Task: estimate the ML-r2SCAN+U result for Ni6 O15 Ti4 (P1̄).
Answer: CBM effective mass 7.2 m_e

Q: What does ML-r2SCAN+rVV10 with HSE06 band edges give for ZnSe(110) (F4̄3m) on top of SrO(100) (Fm3̄m)?
A: The ΔE_v (ZnSe relative to SrO) is 0.49 eV.